# Predictions of a model fitted to DFT for materials that may not exist

When Sr6Ge5Au2N6 in P21/m, no. 11 is calculated with ML-r2SCAN, the cell volume per atom is 19.9 A^3/atom. We ran ML-r2SCAN on Sr2Pd6SnB in R-3m and found that its Debye temperature TD is 243 K. When Mn2CrPS6 in C2/c, no. 15 is calculated with ML-r²SCAN+rVV10, the energy gain of the FM state over the most stable alternative spin configuration is -13 meV per magnetic atom. We ran ML-r²SCAN shifted to the HSE06 gap on La3TmTe2Cl4O9 in Pnma, no. 62 and found that its photon energy at which the direct absorption coefficient reaches 10 μm⁻¹ is 4.98 eV.